orthorhombic NiSi(001)/NaCl-type TbN(100) stack by ML-r2SCAN+rVV10 with HSE06 band edges (remark: this method failed a lab check; 4f levels left out) → electron Schottky barrier -0.35 eV
pyrite-type PdSb2(100)/orthorhombic Sc2Te3(001) stack, coincidence cell 2 by ML-r2SCAN+rVV10 with HSE06 band edges (remark: this method failed a lab check) → electron Schottky barrier 0.36 eV